Estimates, from a fitted model

ML-estimated volume per atom [Å³]
Mg3Hg2S4Se: 24.0
Na2NiGe3S8: 22.3
Cs6Hf2Zn3Se6S4: 32.4
NiRe2Se6: 19.29
PrSn2: 27.4
Sr4Si5Sc5: 25.0
TmSiPt: 17.82
RbTaS3: 25.5
CeYS2O: 20.5
Li3InBi2O6: 12.95
BaCa2Si2O6F2 [Cmcm]: 13.76
SmInMn2: 20.6
KGe3HO7: 12.44
ErZn2: 19.73
GaC6Sb5Cl5F5: 22.0
Ti(CrO4)2: 13.87
Nd4B4Cl5: 20.3
LaCo6Ge6: 14.21
Na2ZnGaF7: 12.37
Mg2Na6MoO16C4: 11.97
In2Se2.35Te0.65: 31.0
Sr2MnTeGe2O9: 14.72
Te2As4Pb3O16 [P41212]: 14.59
Fe1.9Cu0.1O3: 10.17
Lu2EuZnO5: 13.03
LuZrAgO4: 13.64
KPI10C4Se2F6: 29.4
Cs5O5Br [Pmn21]: 26.3
Na2BeSn2O6 [Fddd]: 11.61
La3Yb3Br2 [C2/m]: 34.3
NaReSO3 [P21/c]: 16.90
H11Si6Cl3O2: 15.60